Neural-network predictions for known or invented materials.

[ML-DFT-r2SCAN] orthorhombic Er₃In₃Ga₈ (space group Immm): ε″ (interband, 2 eV) = 32
[ML-r2SCAN+rVV10] Cu2InSiTe4 (space group Fmm2): ε″ (interband, 2 eV) = 5.0
[ML-DFT-r2SCAN] tetragonal Sc₄PdMn₃ (space group P4/mmm): ε″ (interband, 2 eV) = 10
[ML-DFT-r2SCAN] tetragonal La₂Pd₃ScAs₄ (space group P4̄m2): ε″ (interband, 2 eV) = 14
[ML-DFT-r2SCAN] tetragonal Ca₈Co₃Sb₈Pt₉ (space group I4/mcm): ε″ (interband, 2 eV) = 14
[ML-DFT-r2SCAN] hexagonal VWRh₆ (space group P6̄m2): ε″ (interband, 2 eV) = 52
[ML-DFT-r2SCAN] Ca3Si2Ga4 (space group C2/m): ε″ (interband, 2 eV) = 17
[ML-DFT-r2SCAN] CaFZn4 (space group F-43m): ε″ (interband, 2 eV) = 23
[ML-DFT-r2SCAN] Sr2PdGe6 (space group Amm2): ε″ (interband, 2 eV) = 14
[ML-DFT-r2SCAN] orthorhombic Mg₁₆Ni₇Sb₂Pt₁₄Au (space group Cmmm): ε″ (interband, 2 eV) = 17
[ML-DFT-r2SCAN] tetragonal CaPtGeSn₂ (space group I4mm): ε″ (interband, 2 eV) = 23
[ML-DFT-r2SCAN] monoclinic Sr₂PdIn₂ (space group C2/c): ε″ (interband, 2 eV) = 13
[ML-DFT-r2SCAN] orthorhombic SrAg₅Ga₂ (space group Immm): ε″ (interband, 2 eV) = 11
[ML-DFT-r2SCAN] orthorhombic Nd₂OsSi₆ (space group Pbam): ε″ (interband, 2 eV) = 20
[ML-DFT-r2SCAN] trigonal TiCr₃Ga₂C₂ (space group P3m1): ε″ (interband, 2 eV) = 22
[ML-DFT-r2SCAN] Nb6WMo5 (space group Immm): ε″ (interband, 2 eV) = 20
[ML-DFT-r2SCAN] monoclinic Nb₃Mo₃Ge₂ (space group P2/m): ε″ (interband, 2 eV) = 31
[ML-DFT-r2SCAN] orthorhombic Sc₂Zr₃Rh (space group Cmmm): ε″ (interband, 2 eV) = 21
[ML-DFT-r2SCAN] hexagonal PdSe (palladium(II) selenide) (space group P6₃/mmc): ε″ (interband, 2 eV) = 11
[ML-DFT-r2SCAN] monoclinic Ba₄NiIn₂ (space group C2/m): ε″ (interband, 2 eV) = 12
[ML-DFT-r2SCAN] LaSiSn3 (space group I4mm): ε″ (interband, 2 eV) = 27
[ML-r2SCAN+rVV10] monoclinic Y₅AlSe₅ (space group C2/m): ε″ (interband, 2 eV) = 5.1
[ML-DFT-r2SCAN] hexagonal LaNbSn₃ (space group P6₃/mmc): ε″ (interband, 2 eV) = 25
[ML-DFT-r2SCAN] hexagonal CoNi₆Si₄ (space group P6̄m2): ε″ (interband, 2 eV) = 18